Estimates for ideal, clean interfaces

Within estimated r2SCAN+rVV10, Fd-3m SrPd2(100) on Pnma Ba3GeO(010) (remark: this method failed a lab check: work of separation) is found to have a work of separation of 1.29 J/m².